Estimated by a model fitted to DFT

1. cubic Si(100)/cubic KMgH3(100) junction: ML-r2SCAN+rVV10 interface separation energy 1.28 J m-2
2. Fm-3m K2Pt(111) on R-3 Te4O9(0001): ML-r2SCAN+rVV10 interface separation energy 1.04 J m-2
3. cubic PrPt2(110)/cubic TaN(100) junction: ML-r2SCAN+rVV10 interface separation energy 2.36 J m-2
4. tetragonal V8N(100)/cubic InAs(110) junction: ML-r2SCAN+rVV10 (remark: this method failed a lab check: work of separation) interface separation energy 2.97 J m-2
5. cubic ZnS(111)B/cubic Mg2Ge(111) junction: ML-r2SCAN+rVV10 interface separation energy 1.29 J m-2
6. I4/mmm Ba2ZrS4(001) on I41/a ZrGeO4(001): ML-r2SCAN+rVV10 interface separation energy 0.81 J m-2
7. Im-3m V(100) on P-3m1 MgBe2N2(0001): ML-r2SCAN+rVV10 (remark: this method failed a lab check: work of separation) interface separation energy 1.84 J m-2
8. Al(111)/MgWO4(−111) interface: ML-r2SCAN+rVV10 (remark: this method failed a lab check: a work of adhesion's change between two substrates) work of interfacial separation per unit area 0.9 J m-2
9. cubic NbIr3(110)/hexagonal SrAgP(10-10) junction: ML-r2SCAN+rVV10 (remark: this method failed a lab check: work of separation) interface separation energy 2.35 J m-2
10. cubic Co2MnGe(110)/orthorhombic HfGeTe4(010) junction: ML-r2SCAN+rVV10 (remark: this method failed a lab check: work of separation) interface separation energy 1.17 J m-2
11. P4/mmm Ba2Nb5O9(001) on P-4m2 InGaAs2(001) [zincblende (100)]: ML-r2SCAN+rVV10 (remark: this method failed a lab check: work of separation) interface separation energy 1.27 J m-2
12. cubic ScAl3(111)/trigonal SrMg2N2(0001) junction: ML-r2SCAN+rVV10 (remark: this method failed a lab check: work of separation) interface separation energy 1.2 J m-2
13. cubic Ni(111)/hexagonal CaAgAs(10-10) junction: ML-r2SCAN+rVV10 (remark: this method failed a lab check: work of separation) interface separation energy 2.61 J m-2
14. hexagonal Tl(0001)/hexagonal ThIr5(0001) junction: ML-r2SCAN+rVV10 interface separation energy 2.63 J m-2
15. monoclinic Cu6Sn5(100)/monoclinic ZrTe3(001) junction: ML-r2SCAN+rVV10 interface separation energy 0.74 J m-2
16. cubic LiF(100)/hexagonal TlInS2(10-12) junction: ML-r2SCAN+rVV10 interface separation energy 0.22 J m-2
17. Pb(001)/RhSi(001) interface: ML-r2SCAN+rVV10 (remark: this method has passed no lab check, and failed one on pairs that react) work of interfacial separation per unit area 1.44 J m-2
18. TiSi2(010) [Fddd]/tetragonal MoSi2(101) junction: ML-r2SCAN+rVV10 interface separation energy 2.9 J m-2
19. rhombohedral RbIO3(11-20)/monoclinic Ga2O3(100) junction: ML-r2SCAN+rVV10 interface separation energy 0.52 J m-2
20. orthorhombic HfTe5(010)/hexagonal Ta2AlC(0001) junction: ML-r2SCAN+rVV10 interface separation energy 1.97 J m-2
21. monoclinic MoO2(10-1)/cubic NdB6(111) junction: ML-r2SCAN+rVV10 interface separation energy 1.77 J m-2
22. hexagonal AuSn(0001)/cubic HgF2(111) junction: ML-r2SCAN+rVV10 (remark: this method failed a lab check: work of separation) interface separation energy 1.43 J m-2
23. tetragonal Nb3B2(110)/tetragonal Bi2O2Te(103) junction: ML-r2SCAN+rVV10 (remark: this method failed a lab check: work of separation) interface separation energy 3.12 J m-2
24. monoclinic NdSe2(100)/cubic MgO(100) junction: ML-r2SCAN+rVV10 interface separation energy 0.48 J m-2
25. tetragonal Mo5Si3(101)/orthorhombic BiTaO4(010) junction: ML-r2SCAN+rVV10 (remark: this method failed a lab check: work of separation) interface separation energy 1.78 J m-2
26. cubic YMg(110)/orthorhombic Zn2PN3(100) junction: ML-r2SCAN+rVV10 (remark: this method failed a lab check: work of separation) interface separation energy 2.14 J m-2
27. C2/m TaSb2(10-1) on Pm-3m Cu3Au(100): ML-r2SCAN+rVV10 interface separation energy 2.06 J m-2
28. hexagonal Pd2Si(10-10)/trigonal CdAs2O6(10-11) junction: ML-r2SCAN+rVV10 (remark: this method failed a lab check: work of separation) interface separation energy 1.67 J m-2
29. orthorhombic Ru2Si(001)/orthorhombic HfSi(110) junction: ML-r2SCAN+rVV10 interface separation energy 4.51 J m-2
30. cubic Mo3Si(100)/hexagonal CdS(10-10) junction: ML-r2SCAN+rVV10 (remark: this method failed a lab check: work of separation) interface separation energy 1.9 J m-2
31. tetragonal Hf2Si(211)/cubic V(110) junction: ML-r2SCAN+rVV10 interface separation energy 4.27 J m-2
32. Fm-3m Cs2PbCl6(111) on P63mc InN(0001)A: ML-r2SCAN+rVV10 interface separation energy 1.32 J m-2